Properties predicted by machine learning

ML-DFT (r2SCAN) gives orthorhombic CaLaSi in Pnma a modulus of rigidity of 26.2 GPa.

ML-DFT (r2SCAN) gives orthorhombic YSc5Pt2 in Immm a modulus of rigidity of 30.2 GPa.